These calculated values have been blurred a little, so none is exact

Task: estimate the approximate HSE06 result for a Cl atom occupying an O site next to a Ge atom occupying a Zr site in monoclinic ZrO2.
Answer: binding energy of the pair in charge state -1 1.16 eV

Q: What does approximate HSE06 give for an O interstitial beside an O atom at an interstitial site in bixbyite Y2O3?
A: The binding energy (positive if they attract) (O_i(0) + O_i(0) → O_i–O_i(0)) is -0.3 eV.

Q: What does approximate HSE06 give for Mg on the In site paired with substitutional Mg on the In sublattice in bixbyite In2O3 (Ia-3)?
A: The binding energy (attraction positive) for Mg_In(0) + Mg_In(0) → Mg_In–Mg_In(0) is 1.31 eV.

Q: What does approximate HSE06 give for a nearest-neighbor pair of a V_Si vacancy and titanium in place of one silicon atom in β-Si3N4 (remark: Ti_Si–v_Si(0) can rearrange into a lower defect; the host may rearrange around Ti_Si–v_Si(0); Ti_Si–v_Si can rearrange into a lower defect; v_Si can rearrange into a lower defect)?
A: The neutral-state association energy is 1.01 eV.

Task: estimate the approximate HSE06 result for one Li atom in place of a host Al atom paired with one Ge atom in place of a host Al atom at nearest-neighbour distance in wurtzite AlN.
Answer: binding energy of the 0 complex 0.63 eV

Q: What does approximate HSE06 give for N on O's site next to Si on Hf's site in baddeleyite-type HfO2 (remark: N_O–Si_Hf(+5) can rearrange into a lower defect)?
A: The pair binding energy at total charge +5 is 2.14 eV.

Task: estimate the approximate HSE06 result for Ca occupying one Al site and the Al vacancy side by side in sapphire (Al2O3) (remark: Ca_Al–v_Al(-4) may not be converged; Ca_Al–v_Al can rearrange into a lower defect; v_Al can rearrange into a lower defect).
Answer: binding energy (attraction positive) for Ca_Al(-1) + v_Al(-3) → Ca_Al–v_Al(-4) -1.19 eV

Task: estimate the approximate HSE06 result for the La monovacancy paired with N substituting for O at nearest-neighbour distance in rhombohedral LaAlO3 (R-3c).
Answer: binding energy of the complex formed via N_O(+3) + v_La(-2) → N_O–v_La(+1) 3.95 eV

Q: What does approximate HSE06 give for the B_Si-N_O complex in α-quartz SiO2?
A: The complex binding energy with E_F at mid-gap is 0.19 eV.

Q: What does approximate HSE06 give for a complex of a N atom occupying a C site and interstitial F in 4H-SiC?
A: The complex binding energy, N_C(+1) + F_i(-1) → N_C–F_i(0) is 0.61 eV.

Q: What does approximate HSE06 give for the first-neighbour pair formed by the Re_Mo substitutional defect and the Se-on-S substitution in 2H-MoS2 (P63/mmc) (remark: the donor level of Re_Mo is probably too deep)?
A: The binding energy when E_F lies at mid-gap is -0.07 eV.

Task: estimate the approximate HSE06 result for the Fe_Ga-V_N complex in wurtzite GaN.
Answer: defect-pair binding energy for Fe_Ga(-1) + v_N(0) → Fe_Ga–v_N(-1) 1.94 eV